Surrogate-model predictions

Task: estimate the estimated r2SCAN+rVV10 result for the Cmcm CaTi2O4(001)/Pnnm copper diselenide (010) interface.
Answer: interfacial work of separation 1.5 J/m2

Task: estimate the estimated r2SCAN+rVV10 result for the I4/mmm Gd2BiO2(001)/Fm-3m vanadium nitride (100) interface.
Answer: interfacial work of separation 2.4 J/m2

Q: What does estimated r2SCAN+rVV10 give for the R-3m HgIn(01-12)/I4/mcm Pt3Ge(101) interface?
A: The interfacial work of separation is 2.2 J/m2.

Task: estimate the estimated r2SCAN+rVV10 result for R-3m RbHoO2(10-14) on I41/a SrMoO4(112).
Answer: interfacial work of separation 0.9 J/m2

Q: What does estimated r2SCAN+rVV10 give for the P42/mnm iridium oxide (110)/Fddd titanium disilicide (010) interface?
A: The interfacial work of separation is 3.6 J/m2.

Q: What does estimated r2SCAN+rVV10 give for Be(0001) on ZrO2(100) (polar orthorhombic hafnia structure) (remark: this method failed a lab check: a work of adhesion's change between two substrates)?
A: The interfacial work of separation is 1.4 J/m2.

Q: What does estimated r2SCAN+rVV10 give for I4/mmm TiH2(101) on Fm-3m InTe(100)?
A: The interfacial work of separation is 0.8 J/m2.

Task: estimate the estimated r2SCAN+rVV10 result for P213 CoSi(100) on Im-3m Ta(110).
Answer: interfacial work of separation 4.5 J/m2